crystal, theory, remark, barrier height Φ_Bn [eV]
hexagonal Zn(0001) contact to orthorhombic Sr₂Ta₂O₇(010), ML-r²SCAN+rVV10 with HSE06 band edges, this method failed a lab check, 0.3
cubic MgPd(110) contact to tetragonal Ba₃SiO₅(112), ML-r²SCAN+rVV10 with HSE06 band edges, this method failed a lab check, 3.2
tetragonal FeNi(001) contact to cubic CdSe(100), ML-r²SCAN+rVV10 with HSE06 band edges, this method failed a lab check, 0.4
Fm-3m Pt(111) on Pcca BiGaO3(001), ML-r²SCAN+rVV10 with HSE06 band edges, this method failed a lab check, 1.3
fcc Cu(111) contact to orthorhombic Sc₂Se₃(001), ML-r²SCAN+rVV10 with HSE06 band edges, this method failed a lab check, 0.2
"orthorhombic CoB(001) contact to zinc-blende ZnTe(100), coincidence cell 2", ML-r²SCAN+rVV10 with HSE06 band edges, this method failed a lab check, 1.5
"hexagonal NbN(10-10) contact to orthorhombic Cd₂GeAs₄(101), coincidence cell 3", ML-r²SCAN+rVV10 with HSE06 band edges, this method failed a lab check, 0.6
I4/mmm MoSi2(101) on Fm-3m CaS(100), ML-r²SCAN+rVV10 with HSE06 band edges, this method failed a lab check, 1.2
fcc Ag(100) contact to rhombohedral GaF₃(10-14), ML-r²SCAN+rVV10 with HSE06 band edges, this method failed a lab check, 1.3
trigonal Ta₂C(01-11) contact to rhombohedral GeSb₂Te₄(0001), ML-r²SCAN+rVV10 with HSE06 band edges, this method failed a lab check, -0.1
fcc Al(110) contact to CuInSb₂(110) (I-42d), ML-r²SCAN+rVV10 with HSE06 band edges, this method failed a lab check, 0.2
hexagonal Zr(10-11) contact to rock-salt KI(100), ML-r²SCAN+rVV10 with HSE06 band edges, this method failed a lab check, 0.8